Machine-learning estimates, not calculations

We ran ML-r²SCAN+rVV10 on L12 NbRh₃(110) on a B2 PrMg(110) substrate and found that its work of separation is 3.94 J/m².
We ran ML-r²SCAN+rVV10 on P4/mcc TaTe4(100) on Fm-3m SrTe(100) (remark: this method failed a lab check: work of separation) and found that its work of separation is 0.34 J/m².
When monoclinic Ni₅Ge₃(110) on a hexagonal Mg(101̄1) substrate is calculated with ML-r²SCAN+rVV10, the work of separation is 2.39 J/m².
We ran ML-r²SCAN+rVV10 on hexagonal Nb₄AlC₃(0001) on a palmierite-type Sr₃V₂O₈(0001) substrate (remark: this method failed a lab check: work of separation) and found that its work of separation is 0.99 J/m².
We ran ML-r²SCAN+rVV10 on hexagonal Pr(0001) on a rhombohedral RbSmO₂(0001) substrate (remark: this method failed a lab check: work of separation) and found that its work of separation is 0.27 J/m².
When hexagonal Co(101̄0) on a hexagonal Ti₅Si₃(101̄1) substrate is calculated with ML-r²SCAN+rVV10, the work of separation is 4.45 J/m².
We ran ML-r²SCAN+rVV10 on cubic BP(100) on a cubic Li₃Sb(100) substrate and found that its work of separation is 1.71 J/m².
We ran ML-r²SCAN+rVV10 on Fm-3m ZrC(100) on I41/amd HfSiO4(110) (remark: this method failed a lab check: work of separation) and found that its work of separation is 0.69 J/m².
We ran ML-r²SCAN+rVV10 on tetragonal SrGa₄(112) on a cubic PbTiO₃(100) substrate (remark: this method failed a lab check: work of separation) and found that its work of separation is 1.01 J/m².
We ran ML-r²SCAN+rVV10 on AgMg(110)/CaO(110) (rock salt type) (remark: this method failed a lab check: a work of adhesion's change between two substrates) and found that its work of separation is 1.46 J/m².
When tetragonal FeGa₃(101) on a tetragonal LiOH(001) substrate is calculated with ML-r²SCAN+rVV10, the work of separation is 0.36 J/m².
When V(110)/Ta₂Si(101) (CuAl2 type) is calculated with ML-r²SCAN+rVV10 (remark: this method has passed no lab check, and failed one on pairs that react), the work of separation is 4.92 J/m².